Estimates for ideal, clean interfaces

SrAu$_2$O$_4$(112) (I4$_1$/a) deposited on molybdenum disulfide (0001) (P6$_3$/mmc)
functional: surrogate r2SCAN+rVV10
ideal work of separation (W$_{sep}$): 0.61 J/m2

vanadium aluminum carbide (10$\bar{1}$0) (P6$_3$/mmc) deposited on scandium phosphate (100) (I4$_1$/amd)
functional: surrogate r2SCAN+rVV10
remark: this method failed a lab check: work of separation
ideal work of separation (W$_{sep}$): 0.58 J/m2

PdCu$_3$(100) (Pm$\bar{3}$m) deposited on CuBS$_2$(101) (I$\bar{4}$2d)
functional: surrogate r2SCAN+rVV10
remark: this method failed a lab check: work of separation
ideal work of separation (W$_{sep}$): 1.98 J/m2

iridium monosilicide (011) (Pnma) deposited on Y$_4$C$_5$(110) (Pbam)
functional: surrogate r2SCAN+rVV10
ideal work of separation (W$_{sep}$): 2.37 J/m2

yttrium monosilicide (010) (Cmcm) deposited on calcium sulfide (100) (Fm$\bar{3}$m)
functional: surrogate r2SCAN+rVV10
remark: this method failed a lab check: work of separation
ideal work of separation (W$_{sep}$): 0.64 J/m2

PaIr$_3$(110) (Pm$\bar{3}$m) deposited on Mo$_3$Al$_2$C(100) (P4$_1$32)
functional: surrogate r2SCAN+rVV10
ideal work of separation (W$_{sep}$): 4.7 J/m2

strontium(001)/Ti-terminated titanium aluminum carbide 312 (0001)
functional: surrogate r2SCAN+rVV10
remark: this method has passed no lab check, and failed one on pairs that react
separation work: 1.6 J/m2

molybdenum dioxide (001) (P4$_2$/mnm) deposited on TmAu(100) (Pm$\bar{3}$m)
functional: surrogate r2SCAN+rVV10
ideal work of separation (W$_{sep}$): 3.7 J/m2

TiGa$_3$(101) (I4/mmm) deposited on samarium(0001) (P6$_3$/mmc)
functional: surrogate r2SCAN+rVV10
ideal work of separation (W$_{sep}$): 2.7 J/m2

P42/mnm TiO2(100) on R-3m RbLaSe2(10-14)
functional: surrogate r2SCAN+rVV10
ideal work of separation (W$_{sep}$): 0.63 J/m2

Pmmn Ag3Sn(100) on I41/amd GdVO4(100)
functional: surrogate r2SCAN+rVV10
remark: this method failed a lab check: work of separation
ideal work of separation (W$_{sep}$): 0.61 J/m2

P63/mmc MgMoN2(10-10) on Pnnm OsAs2(010)
functional: surrogate r2SCAN+rVV10
ideal work of separation (W$_{sep}$): 1.87 J/m2

Co(0001) on NbC(001) (rock salt structure)
functional: surrogate r2SCAN+rVV10
remark: this method has passed no lab check, and failed one on pairs that react
separation work: 3.11 J/m2

molybdenum phosphide (10$\bar{1}$1) (P$\bar{6}$m2) deposited on TbMg(100) (Pm$\bar{3}$m)
functional: surrogate r2SCAN+rVV10
ideal work of separation (W$_{sep}$): 3.35 J/m2

LiGa(111) (Fd$\bar{3}$m) deposited on ZrW$_2$(110) (Fd$\bar{3}$m)
functional: surrogate r2SCAN+rVV10
ideal work of separation (W$_{sep}$): 2.84 J/m2

zinc(0001)/brookite-structured titanium dioxide (001)
functional: surrogate r2SCAN+rVV10
remark: this method failed a lab check: a work of adhesion's change between two substrates
separation work: 0.68 J/m2

TiRe(100) (Pm$\bar{3}$m) deposited on PrMg(100) (Pm$\bar{3}$m)
functional: surrogate r2SCAN+rVV10
ideal work of separation (W$_{sep}$): 3.5 J/m2

HgIn(11$\bar{2}$0) (R$\bar{3}$m) deposited on ruthenium(10$\bar{1}$0) (P6$_3$/mmc)
functional: surrogate r2SCAN+rVV10
ideal work of separation (W$_{sep}$): 2.93 J/m2

niobium monoboride (001) (Cmcm) deposited on tantalum(110) (Im$\bar{3}$m)
functional: surrogate r2SCAN+rVV10
ideal work of separation (W$_{sep}$): 4.71 J/m2

potassium hexafluorosilicate (110) (Fm$\bar{3}$m) deposited on lanthanum oxyfluoride (100) (P4/nmm)
functional: surrogate r2SCAN+rVV10
ideal work of separation (W$_{sep}$): 0.55 J/m2

Pm-3m CoGa(110) on R-3c TeO3(12-32)
functional: surrogate r2SCAN+rVV10
remark: this method failed a lab check: work of separation
ideal work of separation (W$_{sep}$): 2.52 J/m2

magnesium silicon arsenide (101) (I$\bar{4}$2d) deposited on silver indium sulfide (101) (I$\bar{4}$2d)
functional: surrogate r2SCAN+rVV10
ideal work of separation (W$_{sep}$): 1.08 J/m2

rubidium hydride (110) (Fm$\bar{3}$m) deposited on potassium bismuthide (10$\bar{1}$0) (P6$_3$/mmc)
functional: surrogate r2SCAN+rVV10
ideal work of separation (W$_{sep}$): 0.34 J/m2

rhodium monotelluride (10$\bar{1}$1) (P6$_3$/mmc) deposited on Ag$_3$Sn(100) (Pmmn)
functional: surrogate r2SCAN+rVV10
ideal work of separation (W$_{sep}$): 1.74 J/m2

YNi$_2$(110) (Fd$\bar{3}$m) deposited on silica(100) (P4$_1$2$_1$2)
functional: surrogate r2SCAN+rVV10
remark: this method failed a lab check: work of separation
ideal work of separation (W$_{sep}$): 3.9 J/m2

Hf$_5$Al$_3$N(10$\bar{1}$0) (P6$_3$/mcm) deposited on Sc$_5$Ge$_3$(10$\bar{1}$0) (P6$_3$/mcm)
functional: surrogate r2SCAN+rVV10
ideal work of separation (W$_{sep}$): 3.79 J/m2

Hf$_2$Ge(112) (I4/mcm) deposited on HoHg(111) (Pm$\bar{3}$m)
functional: surrogate r2SCAN+rVV10
ideal work of separation (W$_{sep}$): 3.12 J/m2

divanadium carbide (110) (Pbcn) deposited on tungsten disilicide (001) (I4/mmm)
functional: surrogate r2SCAN+rVV10
ideal work of separation (W$_{sep}$): 4.81 J/m2

platinum digermanide (110) (Pnnm) deposited on palladium diarsenide (100) (Pa$\bar{3}$)
functional: surrogate r2SCAN+rVV10
ideal work of separation (W$_{sep}$): 1.44 J/m2

lutetium(0001) (P6$_3$/mmc) deposited on ZrRu(110) (Pm$\bar{3}$m)
functional: surrogate r2SCAN+rVV10
ideal work of separation (W$_{sep}$): 3.48 J/m2

Fd-3m MgAl2O4(100) on R-3m NaYS2(10-14)
functional: surrogate r2SCAN+rVV10
ideal work of separation (W$_{sep}$): 1.44 J/m2

P63/mmc Ho(0001) on Fm-3m LaTe(100)
functional: surrogate r2SCAN+rVV10
ideal work of separation (W$_{sep}$): 1.4 J/m2